Machine-learning estimates, not calculations

monoclinic HfO2 (P21/c), Sr on Hf's site next to interstitial Co
functional: ML-estimated HSE06
E_b for Sr_{Hf} (q = -2) + Co_{i} (q = -1) -> (Sr_{Hf}–Co_{i}) (q = -3) (positive if bound): 0.08 eV

zinc-blende SiC, Ag-on-C substitution next to a Cl-on-C substitution
functional: estimated HSE06
E_b for neutral pair from neutral constituents (positive if bound): 3.9 eV

theta-Al2O3 (C2/m), N-on-O substitution next to a Zn-on-Al substitution
functional: ML-HSE06
E_b for neutral pair from neutral constituents (positive if bound): 1.3 eV